Machine-learning estimates, not calculations

* cubic SrTl (100) deposited on orthorhombic Nb3B4 (001): ML-r²SCAN+rVV10 work of separation (WoS) 2.45 J m⁻²
* hexagonal InN (11-20) deposited on cubic ZnFe2O4 (100): ML-r²SCAN+rVV10 work of separation (WoS) 2.35 J m⁻²
* cubic Ca (111) deposited on orthorhombic MoP2 (010): ML-r²SCAN+rVV10 work of separation (WoS) 2.31 J m⁻²
* tetragonal Ta5Si3 (110) deposited on cubic Cs2SnCl6 (100): ML-r²SCAN+rVV10 (remark: this method failed a lab check: work of separation) work of separation (WoS) 0.67 J m⁻²
* tetragonal CaO2 (001) deposited on cubic Li3Sb (100): ML-r²SCAN+rVV10 work of separation (WoS) 1.09 J m⁻²
* hexagonal Co (10-10) deposited on cubic LuMg (111): ML-r²SCAN+rVV10 work of separation (WoS) 3.36 J m⁻²
* tetragonal AlInP2 (001) [zincblende (100)] deposited on orthorhombic SrHfO3 (010): ML-r²SCAN+rVV10 work of separation (WoS) 1.33 J m⁻²
* monoclinic BiO2 (111) deposited on orthorhombic PbCl2 (001): ML-r²SCAN+rVV10 work of separation (WoS) 0.55 J m⁻²
* cubic FeCo (110) deposited on orthorhombic YSi (111): ML-r²SCAN+rVV10 work of separation (WoS) 2.99 J m⁻²
* Pm-3m FeCo(110) on I-42m Cu2ZnSiTe4(110): ML-r²SCAN+rVV10 (remark: this method failed a lab check: work of separation) work of separation (WoS) 1.78 J m⁻²
* δ-NbN (100) deposited on cubic CsHgF3 (110): ML-r²SCAN+rVV10 (remark: this method failed a lab check: work of separation) work of separation (WoS) 2.3 J m⁻²
* Fm-3m Al(100) on I-42d AgAlSe2(110): ML-r²SCAN+rVV10 (remark: this method failed a lab check: work of separation) work of separation (WoS) 0.75 J m⁻²
* I4/mmm Pt2Si(101) on F-43m BN(110): ML-r²SCAN+rVV10 (remark: this method failed a lab check: work of separation) work of separation (WoS) 1.41 J m⁻²
* orthorhombic CoB (110) deposited on D022 NbGa3 (001): ML-r²SCAN+rVV10 work of separation (WoS) 3.59 J m⁻²
* Pm-3m Pd3Sn(110) on Pm-3m NdCd(110): ML-r²SCAN+rVV10 work of separation (WoS) 3.54 J m⁻²
* bcc Mo (100) deposited on B2 HoMg (110): ML-r²SCAN+rVV10 work of separation (WoS) 3.35 J m⁻²
* ferroelectric orthorhombic HfO2 (110) deposited on antiperovskite K3AuO (110): ML-r²SCAN+rVV10 work of separation (WoS) 0.81 J m⁻²
* antiperovskite Ti3InN (100) deposited on trigonal Te (10-10): ML-r²SCAN+rVV10 (remark: this method failed a lab check: work of separation) work of separation (WoS) 2.81 J m⁻²
* Pa-3 RuS2(100) on P4/nmm SrTiN2(001): ML-r²SCAN+rVV10 work of separation (WoS) 0.92 J m⁻²
* Fm-3m Rh(111) on C2/c Pd5B2(100): ML-r²SCAN+rVV10 work of separation (WoS) 3.92 J m⁻²
* Pm-3m HoRh(100) on I4/mmm ZrH2(101): ML-r²SCAN+rVV10 work of separation (WoS) 2.89 J m⁻²
* CuPd (110)–K-ended KMgF3 (001) interface: ML-r²SCAN+rVV10 (remark: this method failed a lab check: a work of adhesion's change between two substrates) interfacial cleavage energy 0.38 J m⁻²
* cubic PtSn2 (110) deposited on ilmenite-type CaSnO3 (10-14): ML-r²SCAN+rVV10 (remark: this method failed a lab check: work of separation) work of separation (WoS) 0.86 J m⁻²
* hexagonal InN (11-20) deposited on tetragonal CdGeAs2 (100): ML-r²SCAN+rVV10 work of separation (WoS) 1.4 J m⁻²
* cubic InAs (111)A deposited on rhombohedral B (10-11): ML-r²SCAN+rVV10 work of separation (WoS) 1.95 J m⁻²
* tetragonal MnGa (001) deposited on tetragonal Hf3Ge (100): ML-r²SCAN+rVV10 work of separation (WoS) 3.63 J m⁻²
* P63/mmc K3Sb(0001) on R-3c InF3(0001): ML-r²SCAN+rVV10 work of separation (WoS) 1.12 J m⁻²
* tetragonal V8N (100) deposited on fcc Al (100): ML-r²SCAN+rVV10 work of separation (WoS) 4.15 J m⁻²
* tetragonal CuAu (001) deposited on monoclinic Te2O5 (001): ML-r²SCAN+rVV10 (remark: this method failed a lab check: work of separation) work of separation (WoS) 1.33 J m⁻²
* Ni (111)–Ta3N5 (011) interface: ML-r²SCAN+rVV10 (remark: this method failed its lab check) interfacial cleavage energy 1.99 J m⁻²
* Ag (111)–ZnWO4 (010) interface: ML-r²SCAN+rVV10 (remark: this method failed a lab check: a work of adhesion's change between two substrates) interfacial cleavage energy 0.62 J m⁻²
* hexagonal La (0001) deposited on cubic TaIr3 (110): ML-r²SCAN+rVV10 work of separation (WoS) 4.48 J m⁻²